Q: What does ML-hybrid DFT (HSE06) give for amorphous As63Y37 oxynitride with 40% N (remark: a learned potential made the glass)?
A: The predicted band gap Eg including band-tail states is 3.5 eV.

Q: What does an ML model of a dielectric-dependent hybrid with spin–orbit coupling give for the BaHf₀.₇₅Ti₀.₂₅O₃/Ba₀.₅Pb₀.₅Hf₀.₂₅Sn₀.₇₅O₃ heterojunction grown on PbHfO₃(001) (remark: this method failed a lab check)?
A: The valence band offset ΔEv (positive if lower in Ba₀.₅Pb₀.₅Hf₀.₂₅Sn₀.₇₅O₃) is -0.2 eV.

Q: What does ML-DFT (r2SCAN) give for N in the Co matrix (T = 850 K)?
A: The free energy of grain boundary segregation is -0.6 eV.

Q: What does ML-HSE06 with spin–orbit coupling give for the Zn₀.₄₃₇₅Cd₀.₅₆₂₅Se/In₀.₁₈₇₅Al₀.₇₅Ga₀.₀₆₂₅As₀.₆₈₇₅Sb₀.₃₁₂₅ heterojunction grown on InP(001) (remark: this method failed a lab check)?
A: The valence band offset ΔEv (positive if lower in In₀.₁₈₇₅Al₀.₇₅Ga₀.₀₆₂₅As₀.₆₈₇₅Sb₀.₃₁₂₅) is -0.9 eV.